Estimates, from a fitted model

# ML-estimated melting point [K]; ML-estimated ΔH_f [eV atom⁻¹]; ML-estimated shear modulus G [GPa]; ML-estimated mean atomic volume [Å³]
KCdBr3 [Pnma] is 701 -1.5 10 30.1
Hf₀.₉₈Zr₀.₀₂N₁.₂ [#225] is 2961 -1.9 150 11.33
AlTe is 1198 -0.52 15 29.4
Nb₃Ti₂₁P₁₆ is 2343 -1.3 100 14.72
Ga₄Zr is 1126 -0.45 56 17.58
V4P3 is 1953 -0.8 100 13.35
SnReLiP₂Se₁₀ is 860 -0.36 12 26.0
V₂Nb₂Na₂Ba₆O₁₇ is 1682 -3.0 39 15.55
Te₃P is 561 0.07 9 32.6
Mo₃Tm₆Li₂S₂O₂₅ is 1523 -2.8 45 12.20
NdNa₃Cl₆ is 846 -2.3 11 25.8
Sn₆H₄Cl is 475 -0.07 12 21.3
Yb0.198Fe0.792O is 1737 -1.9 54 11.24
Ba3MoO6 is 1904 -2.8 28 16.78
V₆Ti is 1851 -0.04 44 14.27
Sn₂BS₂I₃ is 696 -0.42 9 30.4